Machine-learning estimates, not calculations

zinc-blende gallium monophosphide, Ru hopping between interstitial positions, +1 charge state / estimated r²SCAN / migration barrier: 0.87 eV